Task: estimate the ML-r2SCAN+rVV10 result for cubic Sc2O3 (100) with a tetragonal Cu2CdSiTe4 (001) overlayer (remark: this method failed a lab check).
Answer: separation work 0.91 J/m2

Q: What does ML-r²SCAN give for Hf2FeSb (P21/m, #11)?
A: The Drude plasma frequency is 2.27 eV.

Q: What does ML-r2SCAN+rVV10 give for a-Ge-Te-Sb (31 at.% Te and 23 at.% Sb, balance Ge) (remark: a learned potential made the glass)?
A: The mass density ρm is 5.65 g/cm³.

Task: estimate the ML-r2SCAN+rVV10 result for Cs3V3Cu2HgO12 (P21/m, #11).
Answer: predicted bandgap 1.42 eV

Q: What does ML-r²SCAN give for LaYSb2O8 (I-4, #82)?
A: The mh* is 5.5 mₑ.

Task: estimate the ML-r2SCAN+rVV10 result for rhombohedral CdCN2 (01-12) with an orthorhombic CaMnO3 (001) overlayer (remark: this method failed a lab check).
Answer: separation work 1.08 J/m2

Q: What does ML-HSE06+SOC give for the interface of InxAl1−xP (x = 0.5625) with Si1−xGex (x = 0.71875) on Si(001) (remark: this method failed a lab check)?
A: The band offset VBM(In0.5625Al0.4375P) − VBM(Si0.28125Ge0.71875) is -0.95 eV.

Task: estimate the ML-r2SCAN+rVV10 result for amorphous tantalum lanthanum silicon oxide (Ta0.65La0.18Si0.17O2.235) (remark: a learned potential made the glass).
Answer: E-modulus 81 GPa

Q: What does ML-r²SCAN give for MnNb17O18 (Pmmm, #47)?
A: The Drude plasma frequency is 2.53 eV.

Q: What does ML-r²SCAN give for the indium–palladium anti-site defect pair in Pd2CaIn (P222, #16) (charge: 0)?
A: The formation energy of a close antisite pair is 1.10 eV.

Task: estimate the ML-HSE06+SOC result for the interface of InxAl1−xP (x = 0.875) with Hg0.6875Zn0.25Cd0.0625Se on ZnS0.0625Te0.9375(001) (remark: this method failed a lab check).
Answer: band offset CBM(Hg0.6875Zn0.25Cd0.0625Se) − CBM(In0.875Al0.125P) -0.98 eV

Q: What does ML-r2SCAN+rVV10 with HSE06 band edges give for Ni (001) on thortveitite-type Y2Si2O7 (111)?
A: The Ec − EF at the interface is 2.42 eV.

Q: What does ML-r2SCAN+rVV10 with HSE06 band edges give for Sb (0001) on rock salt-type BaO (001)?
A: The Ec − EF at the interface is 2.17 eV.

Task: estimate the ML-HSE06+SOC result for the interface of Al0.5Ga0.5As0.3125Sb0.6875 with Al0.1875Ga0.8125As0.75P0.25 on GaAs(001) (remark: this method failed a lab check).
Answer: band offset VBM(Al0.5Ga0.5As0.3125Sb0.6875) − VBM(Al0.1875Ga0.8125As0.75P0.25) 0.85 eV

Task: estimate the ML-r2SCAN+rVV10 result for C7H7BF3KO (P-1, #2).
Answer: predicted bandgap 3.88 eV

Q: What does ML-r²SCAN give for YSc3Tc8 (P3m1, #156)?
A: The Drude plasma frequency is 3.49 eV.

Q: What does ML-r2SCAN+rVV10 with HSE06 band edges give for cubic ZnS (110) grown on trigonal MgBr2 (0001)?
A: The band offset VBM(ZnS) − VBM(MgBr2) is 1.22 eV.

Q: What does ML-r²SCAN give for Mg4CuPd5Ru2Pt6 (P4mm)?
A: The predicted bandgap is 0.00 eV.

Task: estimate the ML-r2SCAN+U result for MnNiO2 (Pcca) (remark: without LO-TO splitting).
Answer: maximum zone-center phonon frequency (no LO-TO splitting) 530 cm⁻¹

Q: What does ML-r²SCAN give for AlGaAs2 (001) contacted by CoSn2?
A: The γ_int is 0.73 J/m2.

Q: What does ML-r²SCAN give for Li10HfZr2H2N8 (P21, #4)?
A: The mh* is 2.41 mₑ.

Task: estimate the ML-r2SCAN with HSE06 band edges result for α-Ga2O3 (0001) contacted by Ti3Au (remark: this method failed a lab check).
Answer: Ec − EF at the interface -0.09 eV

Q: What does ML-r²SCAN give for PdHf2O6 (P-31c, #163)?
A: The bulk modulus is 209 GPa.

Task: estimate the ML-r²SCAN result for BaPd2As3 (Cmcm, #63).
Answer: Drude plasma frequency 3.12 eV